Rough figures, taken from calculations and perturbed at random

Crystal; Case; Theory; Hopping barrier for long-range diffusion (in all three dimensions) [eV]
AlAs; diffusing Ni interstitials in the 0 charge state, zinc-blende; approximate r2SCAN; 0.95